Surrogate-model predictions

ML-estimated HSE06 predicts that the 1NN complex of N substituting for O with Nb on the Zn sublattice in wurtzite ZnO (remark: shallow levels aren't counted) has a ε(+2/+1) measured down from the conduction band edge of 0.4 eV.
surrogate HSE06 predicts that W substituting for Si directly beside Cl substituting for N in orthorhombic Si2N2O (remark: shallow levels aren't counted) has a transition level above valence band (+4/+3) of 1.12 eV.
ML-HSE06 gives the Fe_i-H_i pair in diamond a binding energy with pair and constituents neutral of 2.69 eV.
ML-estimated HSE06 gives N on the Se sublattice and P on the Se sublattice side by side in zinc-blende ZnSe a binding energy of the 0 complex of 0.92 eV.
ML-predicted r2SCAN gives interstitial Mg atoms in the +2 charge state in SiC (P63mc) (4H) a migration energy of 2.36 eV.
surrogate HSE06 gives I at a site normally held by O adjacent to Te on the O sublattice in cubic Y2O3 (Ia-3) a binding energy (positive if they attract) (between neutral defects) of 0.67 eV.
ML-predicted HSE06 predicts that a complex of zinc in place of one aluminum atom and an O_i interstitial in wurtzite AlN (P63mc) has a complex binding energy, Zn_Al(0) + O_i(0) → Zn_Al–O_i(0) of 0.65 eV.
ML-HSE06 predicts that Cu at a site normally held by Al and substitutional Ga on the Al site on neighbouring sites in θ-Al2O3 has an association energy for Cu_Al(+1) + Ga_Al(0) → Cu_Al–Ga_Al(+1) of -0.01 eV.